Surrogate-model predictions

{"formula": "SrSn(001) [Cmcm]/Co(0001) [P6_3/mmc]", "xc": "estimated r2SCAN+rVV10", "interfacial work of separation [J/m²]": 1.89}